Estimates for ideal, clean interfaces

Pm-3m VIr3(110) on Pnma LaGaO3(001) | ML-r²SCAN+rVV10 (remark: this method failed a lab check: work of separation) | work of separation: 2.6 J/m²
ErMg(111) [Pm-3m]/Nb2Se(001) [C2/m] stack | ML-r²SCAN+rVV10 | work of separation: 1.9 J/m²
Pt3Si(11-1) [C2/m]/LaAlO3(110) [Pm-3m] stack | ML-r²SCAN+rVV10 (remark: this method failed a lab check: work of separation) | work of separation: 1.45 J/m²
NbB(010) [Cmcm]/Mo3Ge(100) [Pm-3n] stack | ML-r²SCAN+rVV10 | work of separation: 4.7 J/m²
Pb(111) [Fm-3m]/SrGa4(101) [I4/mmm] stack | ML-r²SCAN+rVV10 | work of separation: 1.19 J/m²
I41/a CaWO4(112) on P63/mmc TlInS2(0001) | ML-r²SCAN+rVV10 | work of separation: 0.3 J/m²
AgMg(110) on MoB2(01−12) (rhombohedral MoB2 structure) | ML-r²SCAN+rVV10 (remark: this method has passed no lab check, and failed one on pairs that react) | work of separation: 2.51 J/m²
Fe2B(211) [I4/mcm]/MoC(10-11) [P-6m2] stack | ML-r²SCAN+rVV10 | work of separation: 4.03 J/m²
Ti(0001) [P6_3/mmc]/PbTe(110) [Fm-3m] stack | ML-r²SCAN+rVV10 (remark: this method failed a lab check: work of separation) | work of separation: 2.05 J/m²
P6/mmm ThIr5(0001) on F-43m CdTe(111)A | ML-r²SCAN+rVV10 (remark: this method failed a lab check: work of separation) | work of separation: 2.16 J/m²
LiAlSi(110) [F-43m]/InSb(110) [F-43m] stack | ML-r²SCAN+rVV10 | work of separation: 0.83 J/m²
P4mm BaTiO3(100) on R-3m TlErS2(0001) | ML-r²SCAN+rVV10 | work of separation: 0.29 J/m²
R-3m CsICl2(12-32) on I4/mmm Ca4P2O(101) | ML-r²SCAN+rVV10 | work of separation: 1.24 J/m²
TbTe(100) [Fm-3m]/Mg2Ge(110) [Fm-3m] stack | ML-r²SCAN+rVV10 (remark: this method failed a lab check: work of separation) | work of separation: 0.94 J/m²
MnBi(10-10) [P6_3/mmc]/SrMg2N2(10-11) [P-3m1] stack | ML-r²SCAN+rVV10 (remark: this method failed a lab check: work of separation) | work of separation: 0.74 J/m²
Cu3Ge(100) [Pmmn]/RbYS2(10-14) [R-3m] stack | ML-r²SCAN+rVV10 (remark: this method failed a lab check: work of separation) | work of separation: 0.64 J/m²